Estimates for ideal, clean interfaces

At the ML-predicted r2SCAN+rVV10 level, Nb2C(011) on Ca3WO6(001) (remark: this method failed a lab check: work of separation) shows a work of separation of 1.89 J m-2.